Estimates, from a fitted model

# ML-estimated thermal conductivity [W/(m K)]; ML-estimated Debye temperature [K]
TiNiBi 7.9 270
Sc3B5O12 14.0 850
CrAsTe3 (R-3, No. 148) 1.43 190
LaAgSe2 0.92 210
Na2Pr4O2F9 2.25 340
NiSb0.2F0.8Se 2.34 260
EuTaS3 1.74 240
As7H3CO14 1.24 250
Rb2MoCl6 1.02 160
La4Yb2FeS10 1.05 270
CuNaS 1.55 320
Zn4Cu7Sb 44.5 290
CdGaAlSe4 1.59 230
KHoSnS4 1.35 210
SrPdO3 4.28 400
EuAgGe (P63mc) 1.68 220
BeAl1.98Cr0.02O4 (Pnma) 28.5 1100
SbCuCl2O 0.86 220
Li4Al3Ge6H3O20 3.45 520
KNa3S2 3.63 330
Ge0.8Sn0.2 7.9 310
Pt0.7Ag0.3 51 260
Ag3NbS2.27O1.73 0.57 180
Rb4SnBr8 0.423 120
Pb0.589Cd0.292Sr0.119Cl0.08F1.92 0.60 230
Ga2HgO4 4.25 330
Sc2Ge2O7 7.2 560
ScBiSe2O 1.46 210
Cs3As2Ag3O9Cl6 0.55 150
Si0.3Ge0.7C 146 810
Er10Al3Fe0.04Ru0.96 0.89 220
YbCa2Bi2 1.64 180